Estimated by a model fitted to DFT

Compound & Space group & Case & Method & Result \\
\hline
alpha-Al2O3 & - & gallium at an aluminum site next to a potassium atom at an interstitial site & ML-HSE06 & binding energy of the neutral pair 1.16 eV \\
zinc-blende InP & F-43m & nearest-neighbour pair of a single Ga atom replacing P and the F-on-P substitution & estimated HSE06 & binding energy for E_F pinned at the valence band's top -0.14 eV \\
In0.5Ga0.5As, with In and Ga in alternate (001) planes (the real alloy is mostly random) & - & molybdenum on the indium site beside beryllium on the indium site & ML-estimated HSE06 & binding energy for all-neutral constituents 0.78 eV \\
crystalline InGaZnO4, with Ga and Zn ordered in rows & - & single Sn atom replacing Ga in the first coordination shell of As occupying one Ga site & estimated HSE06 & binding energy (positive if they attract) (Fermi level at the conduction band's bottom) 0.09 eV \\
3C-SiC & F-43m & substitutional B on the Si site immediately neighbouring S occupying one C site & estimated HSE06 & binding energy for E_F pinned at the conduction band's bottom 2.1 eV \\
baddeleyite-type HfO2 & - & Mo_Hf-K_i pair & ML-HSE06 & binding energy for Mo_Hf(-1) + K_i(-1) → Mo_Hf–K_i(-2) 1.17 eV \\
bixbyite In2O3 & Ia-3 & nearest-neighbor pair of a C_i interstitial and Ag on the In site & estimated HSE06 & fixed-charge binding energy for Ag_In(-1) + C_i(+4) → Ag_In–C_i(+3) 3.08 eV \\
zinc-blende SiGe & F-43m & Li-on-Si substitution directly beside the Cu-on-Si substitution, an ordered alloy & estimated HSE06 & reaction energy gain for Cu_Si(0) + Li_Si(0) → Cu_Si–Li_Si(0) 0.52 eV \\
anatase TiO2 & I41/amd & La on Ti's site next to La on Ti's site & ML-HSE06 & binding energy (positive if they attract) (La_Ti(-1) + La_Ti(-1) → La_Ti–La_Ti(-2)) -0.1 eV \\
beta-Si3N4 & - & Ti occupying one Si site with substitutional Ga on the N site as its nearest neighbour & estimated HSE06 & binding energy (positive if they attract) (Ga_N(+4) + Ti_Si(0) → Ga_N–Ti_Si(+4)) 1.65 eV \\
MgO & Fm-3m & N substituting for O next to a Li_i interstitial & surrogate HSE06 & binding energy at E_F = mid-gap 0.75 eV \\
diamond-cubic Ge & - & P_Ge-Pd_Ge complex & ML-predicted HSE06 & complex binding energy, P_Ge(+1) + Pd_Ge(-1) → P_Ge–Pd_Ge(0) 0.61 eV \\